Properties predicted by machine learning for materials that may not exist:

CuSi in P2₁/c / ML-r2SCAN / Im(ε) at 633 nm: 30.0
silver aluminum telluride in P4̄m2 / ML-r2SCAN+rVV10 / estimated direct-gap volume deformation potential aV: -3.67 eV